A fitted model's guesses for known or invented materials

According to ML-r2SCAN+U and HSE06, Sr4CoSbO8 [Cmmm] has a static permittivity of 18. According to ML-DFT-r2SCAN, Ba2Ag(BO3)2 [No. 12] has a static permittivity of 13. According to ML-DFT-r2SCAN, Sr15Mg5Si8N24 [No. 15] has a static permittivity of 18. According to ML-DFT-r2SCAN, BaAg2ZrF8 [No. 1] has a static permittivity of 12. At the ML-DFT-r2SCAN level, Cr2SnSe2S3 [No. 6] shows a static permittivity of 13. According to ML-DFT-HSE06, HgS2 [P-421m] has a static permittivity of 14. At the ML-r2SCAN and PBEsol+U level, SmCu7O12 [No. 147] shows a static permittivity of 44. At the ML-DFT-r2SCAN level, YF3 [No. 62] shows a static permittivity of 10. At the ML-r2SCAN and r2SCAN+rVV10 level, ScGaSe2S [No. 40] shows a static permittivity of 11. At the ML-r2SCAN+rVV10 level, RbTiO(NO3)3 [No. 4] shows a static permittivity of 6.3. According to ML-DFT-r2SCAN, ordered LiTa0.5Nb0.5O3 [No. 146] has a static permittivity of 37. At the ML-HSEsol level, ordered CuGaTe1.5Se0.5 [No. 5] shows a static permittivity of 12. According to ML-DFT-HSE06, Lu2(SeO4)3 [No. 60] has a static permittivity of 6.2. At the ML-r2SCAN and r2SCAN+rVV10 level, Rb6ClO2F [Cm] shows a static permittivity of 9. At the ML-r2SCAN+U and HSE06 level, FeSO4 [No. 62] shows a static permittivity of 8. According to ML-r2SCANh, La3B5O12 [No. 230] has a static permittivity of 11. According to ML-r2SCAN+U, with HSE06's ε∞, Al3Cr3Ru2O12 [P-1] has a static permittivity of 11. At the ML-r2SCAN+rVV10 level, ordered K0.5Li0.5SbSe2 [No. 1] shows a static permittivity of 15. At the ML-PBE0 level, Fe4AlGeO8 [No. 146] shows a static permittivity of 15. According to ML-DFT-r2SCAN, AgAl3As2S2 [I4mm] has a static permittivity of 9. At the ML-r2SCAN and r2SCAN+rVV10 level, Cs2CuNbS4 [No. 70] shows a static permittivity of 6.5. At the ML-DFT-r2SCAN level, CaF2 [No. 136] shows a static permittivity of 6.1. According to ML-r2SCAN+U+rVV10 and HSE06, MnO(OH)2 [No. 15] has a static permittivity of 9. According to ML-DFT-r2SCAN, Mg3Hf2TiN6 [No. 12] has a static permittivity of 74. According to ML-DFT-r2SCAN, NbO(PO4) [C2/m] has a static permittivity of 14. At the ML-r2SCANh level, Ba3Tm4O9 [No. 155] shows a static permittivity of 26. At the ML-DFT-r2SCAN level, Li24Hf12AsN23 [No. 157] shows a static permittivity of 32. According to ML-DFT-r2SCAN, ordered RaZr0.5Ti0.5N2 [No. 99] has a static permittivity of 30. According to ML-r2SCANh, La4Y2O9 [No. 1] has a static permittivity of 17. According to ML-DFT-HSE06, Sr2LaGa3ZrSi2O14 [No. 5] has a static permittivity of 15. According to ML-DFT-r2SCAN, BaCd2Pd2O7 [Cmcm] has a static permittivity of 18. At the ML-DFT-r2SCAN level, HoCl2F [No. 15] shows a static permittivity of 9.